Approximate values from a learned model for possibly hypothetical materials (not calculations):

[ML-r2SCAN+rVV10 with HSE06 band edges] Ia-3 AgSbF6(100) on P4/nmm SrHBr(001): VBM of the film relative to the substrate = -1.57 eV
[ML-r2SCAN+rVV10 with HSE06 band edges] Pm-3m SrTiO3(110) on Cm InGa3N4(010) [wurtzite (11-20)]: VBM of the film relative to the substrate = -1.66 eV
[ML-r2SCAN+rVV10 with HSE06 band edges] P3221 SiO2(10-10) on P63/mmc GaSe(0001): VBM of the film relative to the substrate = -3.70 eV
[ML-r2SCAN+rVV10 with HSE06 band edges] P-4m2 AlInP2(112) [zincblende (110)] on P63/mmc WS2(0001): VBM of the film relative to the substrate = -0.37 eV
[ML-r2SCAN+rVV10 with HSE06 band edges] cubic cesium fluoride (100)/orthorhombic Sr3GeO (010): VBM of the film relative to the substrate = -6.29 eV
[ML-r2SCAN+rVV10 with HSE06 band edges] P21/c Ca3WO6(001) on Fm-3m CaF2(111): VBM of the film relative to the substrate = 2.70 eV
[ML-r2SCAN+rVV10 with HSE06 band edges] cubic lithium chloride (100)/orthorhombic distrontium silicide (100): VBM of the film relative to the substrate = -5.22 eV
[ML-r2SCAN+rVV10 with HSE06 band edges] cubic barium zirconate (100)/t-ZrO2 (001): VBM of the film relative to the substrate = 1.40 eV